Estimates for ideal, clean interfaces

VH2(110)/MgPdF6(01-12) junction by ML-estimated r²SCAN+rVV10 (remark: this method failed a lab check: work of separation) -> work of separation 3.5 J/m²
AgMg(110) on NbB(010) (CrB structure) by ML-estimated r²SCAN+rVV10 (remark: this method has passed no lab check, and failed one on pairs that react) -> work of separation 2.61 J/m²
R-3m Bi4Se3(0001) on P63/mmc Tc(0001) by ML-estimated r²SCAN+rVV10 -> work of separation 2.09 J/m²
V8N(100)/ZrAl3(001) junction by ML-estimated r²SCAN+rVV10 -> work of separation 4.4 J/m²
SrMoO3(110)/Cd(0001) interface by ML-estimated r²SCAN+rVV10 (remark: this method has passed no lab check, and failed one on pairs that react) -> work of separation 0.79 J/m²
CoSb3(110)/HgCdTe2(100) [zincblende (110)] junction by ML-estimated r²SCAN+rVV10 -> work of separation 0.92 J/m²
P63/mmc Mo2GaC(0001) on P63/mcm Zr5Ge3(0001) by ML-estimated r²SCAN+rVV10 -> work of separation 4.42 J/m²
Fm-3m Ag(110) on Pm-3m TiIr3(110) by ML-estimated r²SCAN+rVV10 -> work of separation 2.88 J/m²
Pnma NaMgF3(010) on Fm-3m AgCl(100) by ML-estimated r²SCAN+rVV10 -> work of separation 0.73 J/m²
Rh2P(111)/LaH2(111) junction by ML-estimated r²SCAN+rVV10 -> work of separation 2.88 J/m²
Nb3Se4(11-20)/Mo3Si(111) junction by ML-estimated r²SCAN+rVV10 -> work of separation 2.18 J/m²
Cmcm ScSi(010) on P4/mmm K2PtCl4(111) by ML-estimated r²SCAN+rVV10 (remark: this method failed a lab check: work of separation) -> work of separation 1.89 J/m²
P212121 Ag2SiO3(010) on P63/mmc WS2(0001) by ML-estimated r²SCAN+rVV10 -> work of separation 0.37 J/m²
AlInN2(110) [wurtzite (10-10)]/t-ZrO2(101) junction by ML-estimated r²SCAN+rVV10 -> work of separation 1.99 J/m²
tetragonal MoO2(100)/HfSi(001) junction by ML-estimated r²SCAN+rVV10 -> work of separation 1.76 J/m²
CuAl2(110)/trigonal GeO2(01-11) junction by ML-estimated r²SCAN+rVV10 (remark: this method failed a lab check: work of separation) -> work of separation 2.71 J/m²
Pd2B(110)/Nb2AlC(0001) junction by ML-estimated r²SCAN+rVV10 -> work of separation 3.9 J/m²
SiC(100) [F-43m]/CaBr2(010) junction by ML-estimated r²SCAN+rVV10 -> work of separation 1.53 J/m²
tetragonal MoO2(001)/Fe2B(001) junction by ML-estimated r²SCAN+rVV10 -> work of separation 2.99 J/m²
P63/mmc Zr2InN(10-10) on Cmc21 MoP2(010) by ML-estimated r²SCAN+rVV10 -> work of separation 2.36 J/m²
Ni3Se2(11-20)/Hf(10-11) junction by ML-estimated r²SCAN+rVV10 -> work of separation 4.39 J/m²
MoN(10-11)/Pd4Se(110) junction by ML-estimated r²SCAN+rVV10 -> work of separation 3.09 J/m²
P63/mmc Re(10-10) on Pnma CaSnO3(010) by ML-estimated r²SCAN+rVV10 (remark: this method failed a lab check: work of separation) -> work of separation 2.4 J/m²
W5Si3(101)/TiAl(101) interface by ML-estimated r²SCAN+rVV10 (remark: this method has passed no lab check, and failed one on pairs that react) -> work of separation 4.03 J/m²